Machine-learning estimates, not calculations

Crystal	Symmetry	System	Theory	Remark	Ε(+5/+3) above the valence band maximum [eV]
monoclinic ZrO2	P21/c	S_O-Y_Zr pair	estimated HSE06	shallow levels aren't counted	1.18